# Predictions of a model fitted to DFT (not simulated directly)

- junction between GaAs and In0.25Ga0.75As0.8125P0.1875 grown on AlAs0.5625P0.4375(001): ML-HSE06 + SOC (remark: this method failed a lab check) conduction-band edge of the second layer above that of the first layer -0.15 eV
- junction between InxGa1−xAs (x = 0.0625) and AlAs1−xPx (x = 0.625) grown on InP(001): ML-HSE06 + SOC (remark: this method failed a lab check) conduction-band edge of the second layer above that of the first layer 0.19 eV